Estimates for ideal, clean interfaces

Within estimated r²SCAN+rVV10, perovskite CaSnO3(010) on top of tetragonal InGaP2(112) [zincblende (110)] is found to have a work of separation per unit area of 1.03 J/m2.

Fm-3m K2Se(111) on I4/mmm Ca4P2O(001) was studied in estimated r²SCAN+rVV10, where its work of separation per unit area equals 0.49 J/m2.

hexagonal Ta4AlC3(0001) on top of tetragonal CuInS2(101) was studied in estimated r²SCAN+rVV10 (remark: this method failed a lab check: work of separation), where its work of separation per unit area equals 2.68 J/m2.

V2C(110) covered by Al(111) was studied in estimated r²SCAN+rVV10 (remark: this method has passed no lab check, and failed one on pairs that react), where its interface separation energy equals 3.86 J/m2.

NaTaO3(001) covered by Zn(0001) was studied in estimated r²SCAN+rVV10 (remark: this method failed a lab check: a work of adhesion's change between two substrates), where its interface separation energy equals 0.56 J/m2.

Within estimated r²SCAN+rVV10, CaFe2O4-type SrIn2O4(001) on top of cubic RbCl(100) is found to have a work of separation per unit area of 0.6 J/m2.

hexagonal Nb4AlC3(0001) on top of orthorhombic K2PtS2(011) was studied in estimated r²SCAN+rVV10 (remark: this method failed a lab check: work of separation), where its work of separation per unit area equals 1.67 J/m2.

Within estimated r²SCAN+rVV10, P63/mmc Hf(10-10) on Pnma Li3PO4(100) (remark: this method failed a lab check: work of separation) is found to have a work of separation per unit area of 1.85 J/m2.

Pbcm PbO(100) on R-3c LaAlO3(10-11) was studied in estimated r²SCAN+rVV10, where its work of separation per unit area equals 0.58 J/m2.

Within estimated r²SCAN+rVV10, C15 NdMg2(111) on top of cubic LaSn3(111) is found to have a work of separation per unit area of 1.82 J/m2.

hexagonal La10Si8O3(10-10) on top of tetragonal V3B2(100) was studied in estimated r²SCAN+rVV10, where its work of separation per unit area equals 3.36 J/m2.

Within estimated r²SCAN+rVV10, P63/mmc Ho(10-10) on Pm-3m BaMoO3(110) is found to have a work of separation per unit area of 3.17 J/m2.

cubic HoTl(100) on top of cubic BaSe(100) was studied in estimated r²SCAN+rVV10 (remark: this method failed a lab check: work of separation), where its work of separation per unit area equals 0.95 J/m2.

tetragonal Hf2Ge(101) on top of rhombohedral AgInO2(01-12) was studied in estimated r²SCAN+rVV10 (remark: this method failed a lab check: work of separation), where its work of separation per unit area equals 2.25 J/m2.

cubic K2SnCl6(100) on top of tetragonal BaHI(001) was studied in estimated r²SCAN+rVV10, where its work of separation per unit area equals 0.18 J/m2.

Within estimated r²SCAN+rVV10, tetragonal Nb5Si3(110) on top of orthorhombic CrB(010) is found to have a work of separation per unit area of 4.42 J/m2.

tetragonal TiAlN2(110) [rock salt (100)] on top of CaCu5-type YCo5(11-21) was studied in estimated r²SCAN+rVV10, where its work of separation per unit area equals 2.46 J/m2.

Within estimated r²SCAN+rVV10, cubic Ir(111) on top of orthorhombic ZnGeN2(100) (remark: this method failed a lab check: work of separation) is found to have a work of separation per unit area of 2.76 J/m2.

Within estimated r²SCAN+rVV10, cubic TbHg(100) on top of orthorhombic YAlO3(001) (remark: this method failed a lab check: work of separation) is found to have a work of separation per unit area of 1.85 J/m2.

Within estimated r²SCAN+rVV10, Os(0001) on Ni2Si(100) (Co2Si structure) (remark: this method has passed no lab check, and failed one on pairs that react) is found to have an interface separation energy of 4.42 J/m2.

Within estimated r²SCAN+rVV10, Fm-3m PbSe(111) on I4/mcm TlInTe2(100) is found to have a work of separation per unit area of 0.32 J/m2.

Within estimated r²SCAN+rVV10, MAX-phase Ti2GaN(0001) on top of hexagonal NbSe2(0001) is found to have a work of separation per unit area of 3.09 J/m2.

orthorhombic Bi2GeO5(100) on top of orthorhombic Rh2O3(100) was studied in estimated r²SCAN+rVV10, where its work of separation per unit area equals 2.01 J/m2.

Within estimated r²SCAN+rVV10, orthorhombic Pd7Se4(100) on top of tetragonal Nb3Si(100) is found to have a work of separation per unit area of 4.2 J/m2.